Machine-learning estimates, not calculations

According to surrogate r²SCAN+rVV10, P63/mmc Tc(10-11) on C2/c Al2Ge2O7(11-1) (remark: this method failed a lab check: work of separation) has a separation work of 1.2 J/m². At the surrogate r²SCAN+rVV10 level, an I4/mcm copper dialuminide (101)/C2/m scandium disilicate (010) junction (remark: this method failed a lab check: work of separation) shows a separation work of 1.28 J/m². According to surrogate r²SCAN+rVV10, I4/m Zr5Te4(110) on P4/mmm FePt(100) has a separation work of 2.31 J/m². According to surrogate r²SCAN+rVV10, a R-3m RbTmS2(0001)/I4/mmm Ca4As2O(101) junction has a separation work of 0.63 J/m². At the surrogate r²SCAN+rVV10 level, an Im-3m tungsten(100)/I-42d zinc tin antimonide (100) junction (remark: this method failed a lab check: work of separation) shows a separation work of 2.66 J/m². According to surrogate r²SCAN+rVV10, a Fd-3m TiW(110) [bcc (110)]/Pm-3m LuMg(110) junction has a separation work of 3.15 J/m². According to surrogate r²SCAN+rVV10, a P6_3/mmc titanium(10-10)/Pm-3m TaIr3(110) junction has a separation work of 6.31 J/m². According to surrogate r²SCAN+rVV10, a R-3m RbSmSe2(10-14)/Fm-3m K2Pt(110) junction has a separation work of 0.54 J/m². According to surrogate r²SCAN+rVV10, I-4 Zr3Te(101) on I-42m Cu2ZnGeSe4(101) (remark: this method failed a lab check: work of separation) has a separation work of 2.43 J/m². According to surrogate r²SCAN+rVV10, a P6_3/mcm Zr5Ge3(10-10)/P-3m1 platinum diselenide (0001) junction has a separation work of 2.28 J/m². At the surrogate r²SCAN+rVV10 level, a P-6m2 tungsten mononitride (10-10)/Fdd2 palladium tetrafluoride (100) junction (remark: this method failed a lab check: work of separation) shows a separation work of 1.86 J/m². At the surrogate r²SCAN+rVV10 level, a C2/c niobium pentoxide (111)/I-42d silica(110) junction shows a separation work of 1.72 J/m². According to surrogate r²SCAN+rVV10, a Fddd titanium digermanide (001)/Fm-3m SnF3(100) junction (remark: this method failed a lab check: work of separation) has a separation work of 0.92 J/m². At the surrogate r²SCAN+rVV10 level, a R-3m HgIn(01-12)/Fm-3m rubidium selenide (111) junction (remark: this method failed a lab check: work of separation) shows a separation work of 0.5 J/m². At the surrogate r²SCAN+rVV10 level, a P6/mmm CoSn(0001)/P4_2/mnm titanium dioxide (101) junction (remark: this method failed a lab check: work of separation) shows a separation work of 1.53 J/m². At the surrogate r²SCAN+rVV10 level, a P6_3/mmc AuSn(0001)/I4/mmm titanium trialuminide (101) junction shows a separation work of 2.95 J/m². According to surrogate r²SCAN+rVV10, a P6_3/mmc praseodymium(0001)/P2_13 cobalt monosilicide (111) junction has a separation work of 3.83 J/m². At the surrogate r²SCAN+rVV10 level, a Pm-3m ThRh3(100)/Fm-3m strontium sulfide (100) junction (remark: this method failed a lab check: work of separation) shows a separation work of 1.7 J/m². According to surrogate r²SCAN+rVV10, barium(110) on calcium stannate (001) (remark: this method failed a lab check: a work of adhesion's change between two substrates) has an ideal work of separation (W_sep) of 2.49 J/m². At the surrogate r²SCAN+rVV10 level, a C2/m CuAl(10-1)/I4_1md niobium phosphide (101) junction shows a separation work of 2.69 J/m². According to surrogate r²SCAN+rVV10, a P6/mmm niobium diboride (10-11)/Pnma IrGe(011) junction has a separation work of 2.48 J/m². At the surrogate r²SCAN+rVV10 level, an I4/mmm tin(IV) fluoride (001)/Fm-3m germanium telluride (100) junction shows a separation work of 0.3 J/m². According to surrogate r²SCAN+rVV10, a Fm-3m terbium monotelluride (100)/Pm-3m TmAu(100) junction has a separation work of 1.53 J/m². According to surrogate r²SCAN+rVV10, I4/mmm Dy2O2Te(102) on P4/nmm SnO(001) has a separation work of 0.39 J/m².